Estimated by a model fitted to DFT

ML-r²SCAN+rVV10 run on TiAl(001) (P4/mmm)/PrB6(111) (Pm-3m) junction finished: interface separation energy = 3.5 J/m²
ML-r²SCAN+rVV10 run on LaAlO3(10-14) (R-3c)/Ca3Ti2O7(100) (Cmc2_1) junction finished: interface separation energy = 0.9 J/m²
ML-r²SCAN+rVV10 run on PtTe(0001) (R-3m)/YTaO4(010) (P2/c) junction (remark: this method failed a lab check: work of separation) finished: interface separation energy = 0.4 J/m²
ML-r²SCAN+rVV10 run on R-3m Y2C(10-14) on P63/mmc Mo2GaC(0001) finished: interface separation energy = 3.2 J/m²